README: all listed values are machine-learned estimates of what the stated method would give and should not be cited as calculations or measurements. Some random noise has been added.

This section concerns the iron interstitial attached to a monovacancy with three As substituted in its first shell in diamond-cubic germanium (remark: all defects neutral), whose interstitial trapping energy in ML-predicted HSE06 is 3.1 eV.
Going by ML-predicted HSE06, the binding energy (positive if they attract) (between neutral defects) for the Si_Ge-Ni_i associate in Ge should be about 0.5 eV.
The ML-predicted HSE06 prediction for the pair binding energy for neutral defects (energy cost of separating the pair) of Ba on Ge's site next to interstitial Nb in diamond-cubic Ge (Fd-3m) is about 2.43 eV.
The predicted association energy (positive if bound) for neutral defects for a complex of a selenium substitutional and sodium at an interstitial site in Ge, using ML-predicted HSE06, is about 0.61 eV.
The value we adopt for the ML-predicted HSE06 total cluster binding energy of the vacancy-dopant cluster In3PV in diamond cubic Si (Fd-3m) (remark: all defects neutral) is 6.3 eV.
Within ML-predicted HSE06, the total association energy (energy released when the vacancy and all dopants come together, all species neutral) for a vacancy with two Se and two S on neighbouring lattice sites in α-Ge comes to 8.57 eV.
Applied to the defect in diamond cubic Si (Fd-3m) made by adding the zirconium interstitial to a vacant site bordered by four C in substitutional positions (remark: all defects neutral), ML-predicted HSE06 gives the interstitial trapping energy as 4.96 eV.
If you need the E_b (> 0 is attractive) for neutral defects for a Cd–La defect pair (Cd_Si–La_Ge) in zincblende Si0.5Ge0.5 (ordered mixed crystal), ML-predicted HSE06 gives 1.3 eV.
This section concerns Nb_Si–B_i in diamond cubic silicon (Fd-3m), whose binding energy of the complex for neutral defects (positive = bound) in ML-predicted HSE06 is 2.1 eV.
Modelling interstitial Pt next to interstitial Sc in diamond cubic Si (Fd-3m) with ML-predicted HSE06, one finds that the association energy (neutral defects, positive = bound) is 1.3 eV.
With the ML-predicted HSE06 functional, the pairing energy for neutral defects (positive if bound) for the Li-La pair (Li_i–La_Si) in elemental silicon-I works out to 2.25 eV.
When interstitial iron attached to a complex of one vacancy and one S on adjoining lattice sites in Si-I (remark: all defects neutral) is treated with ML-predicted HSE06, the stepwise interstitial binding energy is about 3.2 eV.
System: Cr on Si's site next to In on Si's site in diamond cubic Si (Fd-3m); functional: ML-predicted HSE06; binding energy E$_b$ (isolated defects minus complex) for neutral defects: about 1.16 eV.
If you need the stepwise interstitial binding energy for diamond-cubic Ge (Fd-3m) containing an extra vanadium atom between lattice sites attached to a vacancy whose nearest neighbours include two Sb (remark: all defects neutral), ML-predicted HSE06 gives about 2.2 eV.
The association energy for neutral defects (positive = bound) that ML-predicted HSE06 assigns to the Pt-Re pair (Pt_Ge–Re_Ge) in zinc-blende Si₀.₅Ge₀.₅ (an ordered alloy) is 0.5 eV.
Using ML-predicted HSE06, we find that the binding energy of the complex for neutral defects (energy released on pairing) for B on Ge's site next to interstitial Sc in zinc-blende SiGe (F-43m, an ordered alloy) is 1.6 eV.
Next is a single chromium interstitial attached to the vacancy-dopant cluster CV in diamond cubic silicon (#227), where ML-predicted HSE06 puts the interstitial trapping energy (energy before capture minus energy after, neutral charge states throughout) at 3.9 eV.
Checked the ML-predicted HSE06 binding energy (positive if they attract) (between neutral defects) for a complex of substitutional sulfur and nitrogen at an interstitial site (S<sub>Si</sub>–N<sub>i</sub>) in diamond cubic Si (Fd-3m, #227) and got 1.2 eV.
